Neural-network predictions:

When the La-Pt-Sn-Al compound La₂Pt₃SnAl₄ [P-4m2] is calculated with ML-r2SCAN, the least unscreened plasma energy over polarisations is 2.26 eV.
We ran ML-r2SCAN on the strontium iridium oxide Sr₄IrO₆ [R-3c] and found that its size of the spin polarisation at Fermi level is 98.9 %.
We ran ML-r2SCAN on the yttrium tin selenide Y₅Sn₂Se₂ [Cmce] and found that its interband ε2 (0.75 eV) is 27.4.
We ran ML-r2SCAN on the Hf-Zn-Ni compound Hf₇Zn₃Ni₆ [P2₁/m] and found that its universal anisotropy index is 0.61.
When O₁₄H₈ScN₅ [C2/c] is calculated with ML-r²SCAN+rVV10, the elastic constant (C44) is 12.4 GPa.
We ran ML-r2SCAN on KSr₅Zr₄TaVN₁₂ [P4mm] and found that its lead of parallel spins over the best other order is -7 meV per magnetic atom.
We ran ML-r2SCAN on Cr₄B₃N [Cmcm] and found that its formation energy with spin-orbit coupling is -0.44 eV/atom.
When GaAsSi₂₂O₄₈ [P1] is calculated with ML-r²SCAN+rVV10, the volume is 12.9 Å³ per atom.
We ran ML-r²SCAN+rVV10 on Fm-3m Na2Se(111) on Pm-3m Ti3InN(111), fit 2 and found that its shortest distance across is 2.62 Å.
We ran ML-r²SCAN+U and HSE06 on the tin nickel fluoride SnNiF₄ [Cmc2₁] and found that its ionic permittivity is 15.6.
When the lithium calcium indium phosphide Li₄CaInP₃ [I-4] is calculated with ML-r²SCAN+rVV10 shifted to the HSE06 gap, the refractive index at 589 nm (across c) is 3.18.
We ran ML-r²SCAN+U on the strontium magnesium oxide Sr₃MgO₄ [Pnnm] and found that its predicted least direct gap slope with log volume is -2.44 eV.